# Machine-learning estimates for real and hypothetical materials (not first-principles results)

ML-r²SCAN run on Ca5Cu4 [#12] finished: bulk resistivity × electron mean free path = 18 ×10⁻¹⁶ Ω m²